Within ML-r²SCAN with HSE06's shift, melt-quenched amorphous Ge46Sb5Se10Te39 (remark: a learned potential made the glass; this method failed a lab check) is found to have a predicted Tauc gap of 0.40 eV.